Throughout this document, values are a machine-learned model's estimates of what the named functional would produce, not calculations or measurements. Some random noise has been added.

Within the ML-predicted HSE06 approximation, the pairing energy (isolated neutral defects minus neutral pair, positive if bound) for Na on the Ga sublattice immediately neighbouring one Mo atom in place of a host In atom in InGaAs2 takes the value 1.27 eV.
Checked the ML-predicted HSE06 binding energy (cost of moving the two defects far apart, all species neutral) for GaN (P63mc) with Cd at a site normally held by Ga sitting right next to interstitial H and got 4.0 eV.
For the pair dissociation energy (energy needed to split the neutral pair into isolated neutral defects) of a single F adatom as a nearest neighbour of an extra Pd atom on the monolayer in monolayer MoTe2, ML-predicted HSE06 yields 1.77 eV.
Estimated pair binding energy (neutral charge states, negative if unbound) for an extra Cu atom between lattice sites with Cr on the W sublattice as its nearest neighbour in bulk 2H-WSe2 (ML-predicted HSE06): 0.8 eV.
Evaluating the binding energy (cost of moving the two defects far apart, all species neutral) for Cu2O (Pn-3m) containing Li on the Cu sublattice and one Be atom in place of a host Cu atom as nearest neighbours with ML-predicted HSE06 gives 0.9 eV.
Based on ML-predicted HSE06, the neutral complex binding energy for substitutional Li on the Zr site in the first coordination shell of a single Cu atom replacing Zr in monoclinic ZrO2 is estimated at about -0.55 eV.
In this work, the association energy (energy released on pairing, with all species neutral) for Sc on the Cd sublattice in the first coordination shell of a single Cl interstitial in CdTe at the ML-predicted HSE06 level is about 2.51 eV.
The short answer is that the ML-predicted HSE06 pairing energy (isolated neutral defects minus neutral pair, positive if bound) for the nearest-neighbour configuration of substitutional Y on the B site and a vacancy on the B sublattice in BAs (F-43m) is about 3.02 eV.
Note that the ML-predicted HSE06 complex binding energy (sum of the two neutral formation energies minus that of the neutral pair) for the nearest-neighbour pair of one Bi atom in place of a host O atom and the F_i defect in rutile TiO2 is 2.9 eV.
At the ML-predicted HSE06 level, the neutral-state binding energy for an extra Sc atom between lattice sites adjacent to Cl occupying one Se site in ZnSe (F-43m) is about 0.2 eV.
Estimated neutral-pair binding energy (positive when the pair is more stable than its separate neutral parts) for the Zn interstitial paired with an extra O atom between lattice sites at nearest-neighbour distance in bulk 2H-WS2 (ML-predicted HSE06): 1.5 eV.
Turning to a complex of interstitial Sc and substitutional Al on the Zr site at nearest-neighbour separation in HfZrO4 (remark: all defects neutral), the ML-predicted HSE06 defect-defect binding energy amounts to 6.3 eV.
The ML-predicted HSE06 data give the binding energy (neutral pair relative to its separate neutral parts, positive if bound) for a single O adatom and As occupying one Se site in adjacent positions in the monolayer MoSe2 lattice as 1.50 eV.
Our ML-predicted HSE06 estimate of the defect binding energy (pair and separate parts all uncharged, positive means bound) for a defect pair in InGaAs2 with the Sr_Ga substitutional defect next to the V_In defect is 1.2 eV.
Based on ML-predicted HSE06, the neutral-pair binding energy for an extra Hf atom between lattice sites and an extra Li atom between lattice sites on neighbouring sites in WSe2 (P63/mmc) is estimated at 0.0 eV.
Evaluating the defect binding energy (pair and separate parts all uncharged, positive means bound) for rutile SnO2 containing Ru at an interstitial site and F occupying one O site as nearest neighbours with ML-predicted HSE06 gives -0.09 eV.
[ML-predicted HSE06] The pair binding energy (energy of the isolated neutral defects minus that of the neutral pair) for a pair of adjacent defects in La2O3 comprising Te on the O sublattice and an interstitial Mo atom is 0.3 eV.
Here the pair binding strength (energy by which the neutral pair lies below its separate neutral constituents) for bixbyite Y2O3 with one Ni atom in an interstitial position sitting right next to a single Ni interstitial is given by ML-predicted HSE06 as about 1.51 eV.
